Learned estimates of DFT results for materials that may not exist (not calculations).

formula; space group; case; theory; remark; result
monoclinic Ti6NbNi5; C2/m; -; ML-r2SCAN meta-GGA; -; B0 160 GPa
cubic Ag2TaSbO6; F-43m; -; ML-HSE06 hybrid DFT; -; optical dielectric constant 4.4
amorphous Hf23.7Al5.8Si4.8O65.7; -; -; ML-r2SCAN+rVV10; a learned potential made the glass; ρ 7.6 g/cc
Hf6Ti12Nb7As3C21; I4/mmm; -; ML-r2SCAN+rVV10, quasi-harmonic to first order; -; αV/3 at room temperature (r2SCAN) 6 ×10⁻⁶ K⁻¹
CoGaGe2; R-3m; -; ML-r2SCAN meta-GGA; -; rigidity modulus 44 GPa
rhombohedral tin; R-3m; Al at infinite dilution; ML-r2SCAN+rVV10; -; enthalpy of dissolution of the solute from its elemental form 0.6 eV
Rh(001) coating on LiYF4(101); -; -; ML-r2SCAN+rVV10; this method failed a lab check; interfacial cleavage energy 0.6 J/m2
rhombohedral Zr2Ti5BeN10; R3; -; ML-r2SCAN meta-GGA; without LO-TO splitting; top zone-centre optical mode 771 1/cm
In(101) contact to monolayer phosphorene; -; -; ML-r2SCAN+rVV10; -; unrelaxed separation energy per unit area 0.5 J/m2
zinc blende SnSi; -; -; ML-r2SCAN, quasi-harmonic to first order; -; αV/3 at room temperature (r2SCAN) 5 ×10⁻⁶ K⁻¹
amorphous As8Ti92; -; -; ML-r2SCAN+rVV10; a learned potential made the glass; ρ 4.7 g/cc
HfZr3Zn2GeN8; Cmc21; neutral N vacancy, N-rich; ML-r2SCAN meta-GGA; -; ΔEf 1.9 eV